Properties predicted by machine learning for known or invented materials (not simulated directly)

compound  symmetry  case  functional  remark  result
Ag<sub>2</sub>Zn<sub>2</sub>SiO<sub>5</sub>  Pc  antisite Si on the O sublattice (Si<sub>O</sub>)  ML-r²SCAN with HSE06 band edges  further charges may be stable  trap depth E<sub>c</sub> − E<sub>t</sub> (+/0) 0.71 eV
CaMn2Ge3N5  P21/c  -  ML-DFT-r2SCAN  -  longitudinal elastic wave velocity (v<sub>l</sub>) 6.10 km/s
Au₂Mn₂YZn₂  R3̄m, rhombohedral  -  ML-DFT-r2SCAN  -  elastic constant C<sub>33</sub> 128 GPa
SrAg2GeS4  I222  -  ML-DFT-r2SCAN  -  refractive index (RI) 2.47
Mo<sub>3</sub>NbO<sub>6</sub>  P2/c  -  ML-r²SCAN+U  -  estimated minimum direct energy gap 0.87 eV
Ga<sub>4</sub>Sb<sub>3</sub>N  P-43m  -  ML-DFT-r2SCAN  -  electronic DOS g(E<sub>F</sub>) 0.111 per eV per atom
TiFe<sub>4</sub>Si<sub>3</sub>  Pmmn  -  ML-DFT-r2SCAN  -  μ<sub>0M</sub> 0.000 T
TlAg<sub>2</sub>As<sub>2</sub>CS<sub>6</sub>  Pmna  -  ML-DFT-HSE06  -  refractive index (RI) 2.48
amorphous lead lanthanum bismuth oxide (Pb<sub>0.54</sub>La<sub>0.26</sub>Bi<sub>0.2</sub>O<sub>1.23</sub>)  -  -  ML-r²SCAN+rVV10  a learned potential made the glass  average cation coordination number 4.53
C<sub>13</sub>H<sub>10</sub>N<sub>2</sub>O<sub>6</sub>La  P-1  -  ML-r²SCAN+rVV10  -  electron effective mass for density of states calculations 9.5 m_e
BaPbSnF<sub>6</sub>  P4/nmm  -  ML-r²SCAN+U shifted to the HSE06 gap  -  Abbe coefficient 27.8
Hf2Pd2AlSb  I-42d  -  ML-DFT-r2SCAN  -  estimated derivative of the band gap with respect to ln V -1.08 eV
Sc<sub>6</sub>PtSi<sub>2</sub>  P-62m  -  ML-DFT-r2SCAN  -  LSPR quality factor −ε′/ε″ (λ = 633 nm) 0.04
Ti<sub>4</sub>AuTcN<sub>2</sub>  P-6m2  -  ML-DFT-r2SCAN  -  elastic constant C<sub>12</sub> 131 GPa
Cu<sub>2</sub>Si<sub>2</sub>SeS<sub>3</sub>  C2  -  ML-DFT-r2SCAN  -  ⟨ħω_LO⟩ 45.9 meV
CaNi<sub>5</sub>In<sub>7</sub>  Imm2  -  ML-DFT-r2SCAN  -  R(450 nm) 51.1 %
AlSnAsO<sub>4</sub>  P4<sub>2</sub>/m  -  ML-r²SCAN+rVV10 shifted to the HSE06 gap  -  Abbe coefficient 17.3
NaBF<sub>4</sub>  Cmcm  -  ML-DFT-r2SCAN  -  electron effective mass along c 0.63 m_e
Pd3Mg2Al  P-3m1  -  ML-DFT-r2SCAN  -  longitudinal elastic wave velocity (v<sub>l</sub>) 4.98 km/s
R-3m Ba3P2O8(0001) on Fm-3m CaTe(100)  -  -  ML-r²SCAN+rVV10  -  minimum interfacial distance 2.44 Å
Cs<sub>6</sub>Ti<sub>2</sub>O<sub>7</sub>  P2<sub>1</sub>/c  -  ML-r²SCAN shifted to the HSE06 gap  -  n(589 nm) 1.80
Al<sub>2</sub>As<sub>2</sub>HBr  R3m  -  ML-r²SCAN+rVV10  -  magnetization M 0.000 μB/atom
PdSeF<sub>2</sub>  P-1  -  ML-r²SCAN+rVV10  -  estimated electronic band gap E<sub>g</sub> with SOC included 0.79 eV
Sn5Ga4  P63/mcm  -  ML-DFT-r2SCAN  -  vibrational free energy at 1000 K -514 meV atom⁻¹